Learned estimates of DFT results for materials that may not exist

Formula; Symmetry; System; Functional; Remark; Result
intermetallic Pt₆Zn₅Ga; Immm; -; ML-DFT-r2SCAN; -; estimated band gap 0.00 eV
amorphous Bi0.6Zn0.4O1.3 on GaN; -; -; ML-r2SCAN with hybrid band edges; "a learned potential made the glass; this method failed a lab check"; electron barrier 0.17 eV
yttrium oxide Y₂O₃; P3̄m1; (0001) surface plane; ML-DFT-r2SCAN; -; ionization potential 6.58 eV
(100)-oriented Sn₃SbCN surface; Fmm2; -; ML-r2SCAN+rVV10; -; surface energy 0.33 J/m²
Mo host with N solute at T = 600 K; -; -; ML-DFT-r2SCAN; -; free energy of segregation to grain boundaries -2.15 eV
CaMnTi2O6; P42mc; -; ML-r2SCAN+U and HSE06; -; static permittivity 100
Th₄CHS; Imma; -; ML-DFT-r2SCAN; -; bulk modulus 86 GPa
ordered YIn₀.₈Al₀.₂; P4/mmm; -; ML-DFT-r2SCAN; -; mean linear thermal expansion at 300 K 13.4 ppm/K
(102̄)-oriented Sr₆MnScB₆O₁₈ surface; P1̄; -; ML-r2SCAN+U+rVV10; -; ionization potential 4.73 eV
interface of InAs with In₀.₃₇₅Ga₀.₆₂₅As₀.₅Sb₀.₅ grown on InAs(001); -; -; ML-HSE06 + SOC; this method failed a lab check; hole barrier from the first layer into the second -0.38 eV
Mg8Ga3; P-1; -; ML-DFT-r2SCAN; -; energy of formation -0.10 eV per atom
GeAsSe glass (atomic ratio Ge:As:Se = 12:40:48); -; -; an ML model of a learned potential; -; density 4.23 g/cm³
copper cobalt oxide Cu₃CoO₆; P3̄m1; -; ML-DFT-r2SCAN; -; bulk modulus 180 GPa
Si–Al–O–N glass (28.6 at.% Si, 12.8 at.% Al, 22.8 at.% O and 35.7 at.% N); -; -; ML-r2SCAN with HSE06's shift; "a learned potential made the glass; this method failed a lab check"; estimated Tauc gap 4.98 eV
La₂₆.₈Al₁₃.₂O₆₀ glass; -; -; ML-DFT-r2SCAN; a learned potential made the glass; static dielectric constant 20.6
Sr2MgBi2; Cmc21; O on Bi's site; ML-r2SCAN+rVV10 with HSE06 band edges; further charges may be stable; transition level above valence band (+1/0) 0.63 eV
CsAs₂Se₃; Pnma; N at the Se position; ML-DFT-HSE06; further charges may be stable; transition level above valence band (0/-1) 0.63 eV
Ta₂₄.₈La₃.₁Zn₂.₈O₆₉.₄ glass; -; -; ML-r2SCAN with HSE06's shift; "a learned potential made the glass; this method failed a lab check"; estimated Tauc gap 4.73 eV
RbReO4; Pbcn; (010) surface; ML-r2SCAN+rVV10; -; ionization potential 7.78 eV
(201)-oriented Be₂Pm₂SiO₇ surface; P4̄2₁m; from the bulk band edges; ML-DFT-HSE06; 4f levels left out; ionization potential 7.38 eV
W(110) in contact with C(111) (diamond type); -; -; ML-r2SCAN+rVV10 with HSE06 band edges; -; electron barrier 4.05 eV
Ti(0001) on SnO2(110) (rutile structure); -; -; ML-r2SCAN+rVV10 with HSE06 band edges; -; electron barrier -0.41 eV
amorphous Cu44P28Si28 oxide; -; -; ML-r2SCAN+rVV10; a learned potential made the glass; Young's modulus 59 GPa
intermetallic ZrMgIn₅; P4/mmm; -; ML-DFT-r2SCAN; -; estimated band gap 0.00 eV
CaZr/HfO₂; -; -; ML-DFT-r2SCAN; a learned potential made the glass; unrelaxed work of separation 3.03 J/m²
magnesium cadmium sulfide MgCd₂S₃; Imm2; Co at the Mg position; ML-DFT-HSE06; further charges may be stable; transition level above valence band (+1/0) 0.13 eV
intermetallic Ag₃SnAl₂; Pmmn; -; ML-DFT-r2SCAN; -; estimated band gap 0.00 eV
amorphous Ge26Ga7Si7Se38S22; -; -; ML-DFT-HSE06; a learned potential made the glass; estimated gap without tail states 2.39 eV
neodymium manganese oxide NdMn₂O₅; Pbam; -; ML-DFT-HSE06; -; electronic permittivity 5.29
BiGaO3/SrSnO3 on PbSnO3(001); -; -; an ML model of a dielectric-dependent hybrid + SOC; this method failed a lab check; electron barrier from the first layer into the second -0.15 eV
amorphous SiO₂/HfO₂ interface modified by an oxide layer of 75 at.% Lu and 25 at.% Sn on a cation basis; -; -; ML-DFT-r2SCAN; "a learned potential made the glass; this method failed a lab check; the HfO2 is largely crystalline"; threshold shift -0.201 V
(001)-oriented intermetallic NbPd₈ surface; I4/mmm; -; ML-RPBE; -; adsorption energy of H by RPBE -0.28 eV